Approximate values from a learned model for known or invented materials (not simulated directly):

ML-r²SCAN gives La18Y6Zn23Ru7 (P3m1) a plasma frequency of 1.7 eV.
ML-r²SCAN predicts that YZrCu3 (Cmcm) has a plasma frequency of 3.4 eV.
ML-r²SCAN predicts that Sr5Ta3Be3InGa4 (P4/mmm) has a plasma frequency of 2.9 eV.
ML-r²SCAN gives MoNi2P (Cmcm) a plasma frequency of 3.1 eV.
ML-r²SCAN gives CrB2 (Pmmn) a plasma energy in r2SCAN of 2.6 eV.
ML-r²SCAN+rVV10 predicts that ScTl3AsP3 (Pnnm) has a plasma frequency of 1.6 eV.
ML-r²SCAN gives Ba3Rh7Zn2 (R-3m) a plasma frequency of 2.7 eV.
ML-r²SCAN+rVV10 predicts that UTa4S10 (R3m) has a plasma frequency of 1.4 eV.
ML-r²SCAN predicts that Mg3Pd3Ga8 (Immm) has a plasma frequency of 4.8 eV.
ML-r²SCAN gives Sc3Ni8Hg (R3m) a plasma frequency of 2.8 eV.
ML-r²SCAN+rVV10 gives Sc2C (R-3m) a plasma frequency of 2.6 eV.
ML-r²SCAN predicts that Hf3In2Ga (Cmmm) has a plasma frequency of 4.8 eV.